Estimates for ideal, clean interfaces

Compound & Method & Remark & Result \\
\hline
TaS$_{2}$(0001) [P6$_{3}$/mmc]/Cu$_{2}$SnTe$_{3}$(101) [Imm2] junction & ML-r2SCAN+rVV10 & - & work per unit area to separate the interface into two free surfaces 0.68 J m⁻² \\
P63/mmc Dy(0001) on Fd-3m YRh2(110) & ML-r2SCAN+rVV10 & - & work per unit area to separate the interface into two free surfaces 3.56 J m⁻² \\
Hf(0001)–NbC(110) interface & ML-r2SCAN+rVV10 & this method has passed no lab check, and failed one on pairs that react & reversible work per unit area to separate the interface into two free surfaces 4.96 J m⁻² \\
Bi$_{2}$GeO$_{5}$(110) [Cmc2$_{1}$]/GaBO$_{3}$(10$\bar{1}$1) [R$\bar{3}$c] junction & ML-r2SCAN+rVV10 & - & work per unit area to separate the interface into two free surfaces 0.79 J m⁻² \\
Pnma Cr3C2(001) on Pnma NaMgF3(101) & ML-r2SCAN+rVV10 & this method failed a lab check: work of separation & work per unit area to separate the interface into two free surfaces 1.01 J m⁻² \\
SrTl(100) [Pm$\bar{3}$m]/ZrSe$_{3}$(001) [P2$_{1}$/m] junction & ML-r2SCAN+rVV10 & this method failed a lab check: work of separation & work per unit area to separate the interface into two free surfaces 1.82 J m⁻² \\
Pm-3m ZrIr3(100) on P6/mmm LaGa2(10-11) & ML-r2SCAN+rVV10 & - & work per unit area to separate the interface into two free surfaces 4.13 J m⁻² \\
MnPt(101) [P4/mmm]/ZrTe(10$\bar{1}$0) [P$\bar{6}$m2] junction & ML-r2SCAN+rVV10 & - & work per unit area to separate the interface into two free surfaces 1.32 J m⁻² \\
NiAl(110) [Pm$\bar{3}$m]/Nb$_{3}$S$_{4}$(10$\bar{1}$0) [P6$_{3}$/m] junction & ML-r2SCAN+rVV10 & - & work per unit area to separate the interface into two free surfaces 1.54 J m⁻² \\
InF$_{3}$(01$\bar{1}$2) [R$\bar{3}$c]/BN(0001) [P6$_{3}$/mmc] junction & ML-r2SCAN+rVV10 & - & work per unit area to separate the interface into two free surfaces 0.27 J m⁻² \\
V$_{3}$S(100) [I$\bar{4}$2m]/AgI(100) [F$\bar{4}$3m] junction & ML-r2SCAN+rVV10 & this method failed a lab check: work of separation & work per unit area to separate the interface into two free surfaces 1.43 J m⁻² \\
Im-3m Li(110) on R-3c Cr2O3(0001) & ML-r2SCAN+rVV10 & this method failed a lab check: work of separation & work per unit area to separate the interface into two free surfaces 3.49 J m⁻² \\